Properties predicted by machine learning for materials that may not exist (not calculations):

* ordered AgInTe0.5Se1.5 (C2, no. 5), temperature: 300 K: ML-r2SCAN+rVV10 median free path (heat carriers) 8 nm